Estimated by a model fitted to DFT

ML-r2SCAN+rVV10 gives tetragonal ZnF2(100) on an orthorhombic RuGa2(111) substrate a work of separation of 0.71 J/m².